Estimates from a network trained on simulations for materials that may not exist (not first-principles results).

ML-r²SCAN with HSE06 band edges gives TiZn3 on ZnO(10-10) (remark: this method failed a lab check) a φ_Bn of -0.34 eV.
ML-r²SCAN predicts that a (10-10)-oriented surface of Hf3MgC2 (space group P63/mmc) has a surface energy γ of 1.82 J/m2.
ML-r²SCAN+rVV10 predicts that Ba6Li10W2IN11 (space group P-6m2) has an isotropic average of the lattice thermal conductivity tensor at room temperature without isotopic disorder (phonon Boltzmann equation, r2SCAN meta-GGA) of 2.21 W m⁻¹ K⁻¹.
ML-r²SCAN predicts that CrW (space group P4/mmm) has a bulk modulus B of 292 GPa.
ML-r²SCAN+rVV10 predicts that Rb3Ge2Br7 (space group I4/mmm) has a CBM effective mass of 0.224 m_0.
an ML model of a learned potential predicts that melt-quenched amorphous As21Te19Se60 has a volumetric mass density of 4.56 g/cm3.
ML-r²SCAN gives In2Au3Pd3 (space group Pmmm) a bulk resistivity at room temperature of 8.8 μΩ cm.
ML-r²SCAN+rVV10 gives Si2Se3 (space group P1) (temperature: 300) an isotropic average of the lattice thermal conductivity tensor at room temperature without isotopic disorder (phonon Boltzmann equation, r2SCAN meta-GGA) of 1.73 W m⁻¹ K⁻¹.
ML-r²SCAN predicts that a V_O⁰ center in WTi4U3Na8O24 (space group P21/c) (O-rich) has a defect formation enthalpy ΔH_f of 3.32 eV.
ML-r²SCAN predicts that the Ir3Ni/Al2O3 interface, with 2 interfacial O atoms per nm² (remark: a learned potential made the glass) has an ideal work of separation with unrelaxed surfaces of 1.57 J/m2.
ML-r²SCAN gives Gd3Ba3NaSi6O20 (space group Ama2) (remark: without LO-TO splitting) a highest phonon wavenumber at q = 0 (without LO–TO splitting) of 1068 cm^-1.
ML-r²SCAN+rVV10 gives a (010)-oriented surface of GaP2N3 (space group Cm) a surface energy γ of 1.83 J/m2.